Estimates, from a fitted model

ML-estimated formation enthalpy [eV per atom]
Be3Te2Se: -0.63
Zr6Nd6N11Br9: -2.00
ZrMnF8: -3.22
Mo1.65Pt1.35: -0.29
SrAsF7: -2.95
LuPb: -0.55
Nb3Ge0.092Si0.828: -0.37
TaEr2: 0.01
CrSr5O8 [P2_1/c, No. 14]: -2.87
Nd2Ru2S7: -1.34
NiSe4Mo [Cmcm]: -0.43
Ta3Ti: -0.04
MgAs2O6: -1.90
CoS0.8633O0.0267: -0.52
AsO3: -1.16
Ir3Te: 0.14
Tb3Sn2Pd6: -0.94
Te2SN2Cl: 0.26
MgTe3: -0.46
CsCo5Te8: -0.31
Ag2Mo4O13: -1.66
Cd20Pd2Sm: -0.17
Ta2Ag [I4/mcm, No. 140]: 0.11
Hg2C6: 0.50